Q: What does an ML model of a learned potential give for melt-quenched amorphous silicon strontium magnesium oxide (Si0.64Sr0.27Mg0.09O1.64)?
A: The mass density (ρ) is 2.99 g/cm³.

Task: estimate the ML model of a learned potential result for melt-quenched amorphous Se-Ge-Sb (24 at.% Ge and 14 at.% Sb, balance Se).
Answer: mass density (ρ) 4.50 g/cm³

Q: What does an ML model of a learned potential give for melt-quenched amorphous SiTiTaON (16 at.% Si, 14.3 at.% Ti, 3.7 at.% Ta, 58.1 at.% O and 7.9 at.% N)?
A: The mass density (ρ) is 3.61 g/cm³.

Task: estimate the ML model of a learned potential result for amorphous Si18Te82.
Answer: mass density (ρ) 4.97 g/cm³

Task: estimate the ML model of a learned potential result for melt-quenched amorphous Se-Si-Ga (25 at.% Si and 20 at.% Ga, balance Se).
Answer: mass density (ρ) 3.83 g/cm³

Q: What does an ML model of a learned potential give for melt-quenched amorphous S-Ge-Sb (8 at.% Ge and 5 at.% Sb, balance S)?
A: The mass density (ρ) is 2.33 g/cm³.

Q: What does an ML model of a learned potential give for melt-quenched amorphous Se-Sb-Ge-Te (23 at.% Sb, 22 at.% Ge and 20 at.% Te, balance Se)?
A: The mass density (ρ) is 5.18 g/cm³.

Task: estimate the ML model of a learned potential result for melt-quenched amorphous Se-As-Ge (21 at.% As and 10 at.% Ge, balance Se).
Answer: mass density (ρ) 4.10 g/cm³